This document contains no calculations or measurements, only machine-learned estimates of what each named method would give. Some random noise has been added.

Applied to the Mn interstitial paired with Li occupying one Ga site at nearest-neighbour distance in wurtzite GaN, ML-predicted HSE06 gives the binding energy (energy released when two neutral defects form a neutral pair) as 5.7 eV.
In the ML-predicted HSE06 description of one Cd atom in place of a host Be atom paired with the Fe_Be substitutional defect at nearest-neighbour distance in BeO (P63mc), the binding energy (drop in energy from two distant neutral defects to one neutral pair) is 1.0 eV.
With the ML-predicted r2SCAN functional, the dopant segregation energy for one In atom in place of a host Ge atom at the buried interface of Al-covered Ge(111) (remark: an idealized interface) works out to -0.3 eV.
The ML-predicted HSE06 result for the pair binding strength (energy by which the neutral pair lies below its separate neutral constituents) of the product of Ti at an interstitial site falling into the O vacancy in rhombohedral LaAlO3 is 1.8 eV.
Applied to the centre in In2O3 resulting from the capture of Sc at an interstitial site by an empty O lattice site, ML-predicted HSE06 gives the pairing energy (isolated neutral defects minus neutral pair, positive if bound) as about 0.3 eV.
When Al(001) on TiO2(110) (rutile structure) with 1.4e15 atoms/cm² of Cr where the two meet (remark: not checked against measurements) is treated with ML-predicted r2SCAN, the relaxed work of separation is 1.99 J/m2.
What does ML-predicted HSE06 give for the binding energy of La substituting for N and the Mo_Si substitutional defect side by side in Si2N2O (Cmc21) (remark: all defects neutral)? 3.2 eV.
Next is CdTe (F-43m) containing one S atom in place of a host Te atom and C substituting for Te as nearest neighbours, where ML-predicted HSE06 puts the binding energy (drop in energy from two distant neutral defects to one neutral pair) at -0.1 eV.
For the Si_As substitutional defect next to the Ta interstitial in In0.5Ga0.5As, with In and Ga in alternate (001) planes (the real alloy is mostly random), the binding energy (separated minus paired, all defects neutral) expected from ML-predicted HSE06 is 1.9 eV.
The ML-predicted HSE06 functional places the incremental interstitial binding energy for the F interstitial held at the vacancy-dopant cluster BV in silicon (remark: all defects neutral) at 3.05 eV.
If you need the neutral-state binding energy for the centre in monolayer MoSe2 resulting from the capture of the S adatom by a single Mo vacancy, ML-predicted HSE06 gives 1.9 eV.
Entry for a defect pair in Si (Fd-3m) with the Sb_Si substitutional defect next to Cd substituting for Si: ML-predicted HSE06 neutral binding energy (referenced to the two isolated neutral defects, positive if pairing is favoured) = 1.46 eV.
For a system consisting of substitutional P on the Ge site at the interface between Er5Si3 and Ge(001) (remark: an idealized interface), the ML-predicted r2SCAN segregation energy (best interface site versus semiconductor bulk, negative values favour pile-up) is about -2.15 eV.
